Within ML-DFT (r2SCAN), the GaPd$_{5}$Sc$_{6}$ (112) surface (Immm) is found to have a surface energy σ of 1.32 J/m2. Within ML-r²SCAN+rVV10 with HSE06 band edges, a Ta(110)/monoclinic tungsten trioxide-structured WO$_{3}$(010) stack is found to have a Schottky barrier Φ$_{n}$ of -0.17 eV. Within ML-r²SCAN+U and HSE06, B$_{2}$O$_{4}$Ru (C222$_{1}$) is found to have a static relative permittivity of 8.1. Within ML-r²SCAN+rVV10 with HSE06 band edges, a Bi(0001)/SiO$_{2}$(001) (α-cristobalite type) stack is found to have a Schottky barrier Φ$_{n}$ of 3.04 eV.